Machine-learning estimates, not calculations

Co₂MnAl(111) [Fm3̄m] on top of YbIn(111) [Pm3̄m] by ML-estimated r2SCAN+rVV10 => work per unit area to separate the interface into two free surfaces 3.05 J m⁻²
TaS₂(0001) [P6₃/mmc] on top of Na(100) [Im3̄m] by ML-estimated r2SCAN+rVV10 => work per unit area to separate the interface into two free surfaces 1.55 J m⁻²
PrH₂(111) [Fm3̄m] on top of AgCuS(001) [Cmcm] by ML-estimated r2SCAN+rVV10 (remark: this method failed a lab check: work of separation) => work per unit area to separate the interface into two free surfaces 1.85 J m⁻²
Ibam Ti6Ge5(010) on Fd-3m C(100) by ML-estimated r2SCAN+rVV10 (remark: this method failed a lab check: work of separation) => work per unit area to separate the interface into two free surfaces 3.65 J m⁻²
Pt₂Ge₃(100) [Pnma] on top of VTc(110) [Pm3̄m] by ML-estimated r2SCAN+rVV10 => work per unit area to separate the interface into two free surfaces 3.52 J m⁻²
ZnO(0001)A [P6₃mc] on top of BP(111)A [F4̄3m] by ML-estimated r2SCAN+rVV10 => work per unit area to separate the interface into two free surfaces 3.46 J m⁻²
Cu(111) [Fm3̄m] on top of Ni₂In₃(0001) [P3̄m1] by ML-estimated r2SCAN+rVV10 => work per unit area to separate the interface into two free surfaces 2.3 J m⁻²
NiMnSb(111) [F4̄3m] on top of YSi₂(101̄1) [P6/mmm] by ML-estimated r2SCAN+rVV10 => work per unit area to separate the interface into two free surfaces 2.45 J m⁻²